Q: What does ML-r2SCAN give for a (100)-oriented In2Al3P3Te3 surface (space group Pmm2, no. 25)?
A: The ionisation energy is 5.23 eV.

Q: What does ML-r2SCAN+rVV10 with HSE06 band edges give for CuZn(110) deposited on Li3PO4(110)?
A: The electron barrier height is 4.79 eV.

Task: estimate the ML-HSE06 result for MnCd4In8Te3P16 (space group I-4m2).
Answer: predicted band gap 0.95 eV

Q: What does ML-HSE06 give for Cl on S's site in Cu3NbS4 (space group P-43m) (remark: further charges may be stable)?
A: The (+/0) level relative to the valence band maximum is 1.69 eV.

Q: What does ML-r2SCAN with HSE06 band edges give for the cadmium self-interstitial in CdVO3 (space group P21/c, no. 14) (in the growth that favours it most) (remark: further charges may be stable)?
A: The formation energy ΔEf with the Fermi level at the center of the bandgap is 2.79 eV.

Task: estimate the ML-r2SCAN with HSE06 band edges result for Nb on Zr's site in Sr4Zr3TiO12 (space group P1) (in the growth that favours it most) (remark: further charges may be stable).
Answer: formation energy ΔEf with the Fermi level at the center of the bandgap -0.98 eV

Task: estimate the ML-r2SCAN result for SrCaSi2Sb3 (space group I4/mmm, no. 139) (at 300 K).
Answer: lattice thermal conductivity without isotope scattering 1.03 W m⁻¹ K⁻¹

Task: estimate the ML-r2SCAN+rVV10 result for a (112)-oriented CdBi2Se4 surface (space group I-4, no. 82).
Answer: surface energy 0.44 J m-2

Q: What does ML-r2SCAN+rVV10 give for SrHBr in bilayer form (remark: this method failed a lab check)?
A: The work of separation W_sep is 0.320 J m-2.

Task: estimate the ML-r2SCAN result for YbSc3Ti3Al3Ir (space group Cm, no. 8).
Answer: compression modulus 92 GPa

Task: estimate the ML-r2SCAN+rVV10 result for Sc3GeCF (space group P-1, no. 2).
Answer: shear elastic modulus 61 GPa

Task: estimate the ML-r2SCAN on a learned potential's paths result for indium vacancy hopping in BaAu4In2 (space group I4/mmm, no. 139) (path: the easiest).
Answer: activation energy for migration 0.78 eV